Output of a DFT surrogate

We ran ML-HSE06 hybrid DFT on Al_Si in silicon (Si) in Fd-3m (remark: further charges may be stable) and found that its transition level above valence band (0/-1) is 0.1 eV.

We ran ML-HSE06 hybrid DFT on V_Ga in DyYGaAlO6 in P-1 (remark: further charges may be stable; 4f levels left out) and found that its transition level above valence band (0/-1) is 1.3 eV.

When Si_B in Tm3B5O12 in Pmna is calculated with ML-HSE06 hybrid DFT (remark: further charges may be stable; 4f levels left out), the transition level above valence band (0/-1) is 6.6 eV.

When Cu on Sn's site in CuSn2O5 in Cmcm is calculated with ML-r²SCAN with HSE06 band edges (remark: further charges may be stable), the transition level above valence band (0/-1) is 1.4 eV.

We ran ML-r²SCAN+rVV10 with HSE06 band edges on O_P in CuIn3P2Te2 in P-4m2 (remark: further charges may be stable) and found that its transition level above valence band (0/-1) is 0.6 eV.

When Mg_In in ordered InAs0.75P0.25 in Pmm2 is calculated with ML-HSE06 hybrid DFT (remark: further charges may be stable), the transition level above valence band (0/-1) is 0.0 eV.

We ran ML-HSE06 hybrid DFT on V_As in Ge2SiAs3 in C2/m (remark: further charges may be stable) and found that its transition level above valence band (0/-1) is 0.3 eV.

When C on N's site in BN in P63mc is calculated with ML-HSE06 hybrid DFT (remark: further charges may be stable), the transition level above valence band (0/-1) is 0.9 eV.

We ran ML-DD-RSH-CAM on P vacancy in CsRbK4P2 in R-3m (remark: further charges may be stable) and found that its transition level above valence band (0/-1) is 2.0 eV.

When Ga_As in ordered GaSb0.2As0.8 in Cmc21 is calculated with ML-DD-RSH-CAM (remark: further charges may be stable), the transition level above valence band (0/-1) is 0.3 eV.

We ran ML-r²SCAN with HSE06 band edges on Ni_Ti in barium hexafluorotitanate (BaTiF6) in R-3m (remark: further charges may be stable) and found that its transition level above valence band (0/-1) is 3.1 eV.

When As_S in C4H4N6S4Zn in P212121 is calculated with ML-r²SCAN with HSE06 band edges (remark: further charges may be stable), the transition level above valence band (0/-1) is 2.2 eV.

We ran ML-HSE06 hybrid DFT on Mg_La in La2WO6 in Pmn21 (remark: further charges may be stable) and found that its transition level above valence band (0/-1) is 1.0 eV.

We ran ML-HSE06 hybrid DFT on Ca on Zr's site in Ca2Zr7O16 in R-3 (remark: further charges may be stable) and found that its transition level above valence band (0/-1) is 0.8 eV.

When Zn on Al's site in Ba3AlO3NH2 in Fmm2 is calculated with ML-HSE06 hybrid DFT (remark: further charges may be stable), the transition level above valence band (0/-1) is 1.0 eV.

When N on O's site in Sr2SiO4 in P21/c is calculated with ML-HSE06 hybrid DFT (remark: further charges may be stable), the transition level above valence band (0/-1) is 2.8 eV.

We ran ML-DD-RSH-CAM on Li_Sr in Sr2Be3Si2As6 in P-43m (remark: further charges may be stable) and found that its transition level above valence band (0/-1) is 0.0 eV.

We ran ML-DD-RSH-CAM on As on Cu's site in LiBa2CuAs2 in P-6m2 (remark: further charges may be stable) and found that its transition level above valence band (0/-1) is 0.7 eV.

We ran ML-DD-RSH-CAM on Al_Zr in Ba3Zr2O7 in I4/mmm (remark: further charges may be stable) and found that its transition level above valence band (0/-1) is 2.0 eV.

When Vac_O in zinc metavanadate (ZnV2O6) in C2/c is calculated with ML-DD-RSH-CAM (remark: further charges may be stable), the transition level above valence band (0/-1) is 4.4 eV.

When V_Al in MgAl2Se4 in R-3m is calculated with ML-r²SCAN+rVV10 with HSE06 band edges (remark: further charges may be stable), the transition level above valence band (0/-1) is 0.5 eV.

When Co_Sc in BiScS3 in P21/m is calculated with ML-r²SCAN+rVV10 with HSE06 band edges (remark: further charges may be stable), the transition level above valence band (0/-1) is 0.6 eV.

We ran ML-HSE06 hybrid DFT on Mg_Sr in strontium phosphate (Sr3(PO4)2) in R-3m (remark: further charges may be stable) and found that its transition level above valence band (0/-1) is 6.2 eV.

When B_O in antimony(III) oxyfluoride (SbOF) in Pnma is calculated with ML-DD-RSH-CAM (remark: further charges may be stable), the transition level above valence band (0/-1) is 2.7 eV.

We ran ML-r²SCAN with HSE06 band edges on V_F in CaGaSiO4F in P1 (remark: further charges may be stable) and found that its transition level above valence band (0/-1) is 4.8 eV.

When Se_As in GeSi2As3 in C2/m is calculated with ML-DD-RSH-CAM (remark: further charges may be stable), the transition level above valence band (0/-1) is 1.2 eV.

When F_O in wolframite-type zinc tungstate is calculated with ML-r²SCAN with HSE06 band edges (remark: further charges may be stable), the transition level above valence band (0/-1) is 4.1 eV.

When H_i in Cs2Ni3S4 in P63/mmc is calculated with ML-HSE06 hybrid DFT (remark: further charges may be stable), the transition level above valence band (0/-1) is 1.8 eV.

We ran ML-DD-RSH-CAM on S_O in Sr4Hf3SnO12 in P-1 (remark: further charges may be stable) and found that its transition level above valence band (0/-1) is 6.4 eV.

When Mg_Y in yttrium oxyselenide (Y2O2Se) in P-3m1 is calculated with ML-r²SCAN with HSE06 band edges (remark: further charges may be stable), the transition level above valence band (0/-1) is 0.2 eV.

We ran ML-r²SCAN with HSE06 band edges on Si on N's site in C9H4MnN2O4 in P21/c (remark: further charges may be stable) and found that its transition level above valence band (0/-1) is 1.9 eV.

We ran ML-HSE06 hybrid DFT on N_i in AcPuN2Br in P21/m (remark: further charges may be stable) and found that its transition level above valence band (0/-1) is 1.3 eV.